Properties predicted by machine learning for materials that may not exist:

When LaMg3BP4 in R-3 is calculated with ML-r²SCAN+rVV10, the electron effective mass m* is 0.83 m_0.
When Ti3PbRb2O8 in R3m, no. 160 is calculated with ML-r²SCAN, the electron effective mass m* is 4.1 m_0.
We ran ML-r²SCAN+U on MoCr3CaSr3O10 in Pmmn, no. 59 and found that its electron effective mass m* is 1.29 m_0.
We ran ML-r²SCAN+rVV10 on LiAt·H2O in Pmma and found that its electron effective mass m* is 0.29 m_0.
We ran ML-r²SCAN+rVV10 on N16H48Si8 in R3m, no. 160 and found that its electron effective mass m* is 0.71 m_0.
We ran ML-r²SCAN on Mg2As2O7 (magnesium diarsenate) in C2/c, no. 15 and found that its electron effective mass m* is 0.45 m_0.
We ran ML-r²SCAN on Bi2Ba4O9 in P21/c, no. 14 and found that its electron effective mass m* is 0.61 m_0.
We ran ML-HSE06 with spin-orbit coupling where it matters, over all directions on Rh2Mg2S5 in P-3m1, no. 164 and found that its electron effective mass m* is 0.61 m_0.